Estimated by a model fitted to DFT

estimated HSE06 run on wurtzite GaN, Se at a site normally held by N directly beside Ti on the Ga sublattice finished: binding energy (positive if they attract) (Se_N(+1) + Ti_Ga(+1) → Se_N–Ti_Ga(+2)) = -0.49 eV
ML-predicted HSE06 run on anatase TiO2 (I41/amd), first-neighbour pair formed by one Zr atom in place of a host Ti atom and substitutional Al on the Ti site finished: association energy for Al_Ti(0) + Zr_Ti(0) → Al_Ti–Zr_Ti(0) = 0.03 eV